Machine-learning estimates, not calculations

We ran estimated r2SCAN+rVV10 on copper disulfide (100) (Pa$\bar{3}$) grown on Pd$_{13}$Te$_3$ (100) (Fd$\bar{3}$m) and found that its separation work is 1.61 J/m².

We ran estimated r2SCAN+rVV10 on nickel disilicide (111) (Fm$\bar{3}$m) grown on palladium monotelluride (0001) (P6$_3$/mmc) and found that its separation work is 2.56 J/m².

When Fm-3m DyH2(111) on Pm-3m SrHg(111) is calculated with estimated r2SCAN+rVV10, the separation work is 1.15 J/m².

When Pm-3m PrB6(111) on I41/amd YPO4(110) is calculated with estimated r2SCAN+rVV10 (remark: this method failed a lab check: work of separation), the separation work is 0.98 J/m².

When R-3c AlF3(11-20) on Fm-3m GeTe(100) is calculated with estimated r2SCAN+rVV10, the separation work is 0.23 J/m².

When YPt$_3$ (111) (Pm$\bar{3}$m) grown on titanium nitride (100) (Fm$\bar{3}$m) is calculated with estimated r2SCAN+rVV10, the separation work is 2.19 J/m².

When K$_2$PtS$_2$ (001) (Immm) grown on copper(I) iodide (10$\bar{1}$0) (P6$_3$mc) is calculated with estimated r2SCAN+rVV10, the separation work is 0.37 J/m².

When iron (110) deposited on calcium tungstate (112) (scheelite type) is calculated with estimated r2SCAN+rVV10 (remark: this method failed a lab check: a work of adhesion's change between two substrates), the ideal work of separation (W$_{sep}$) is 1.09 J/m².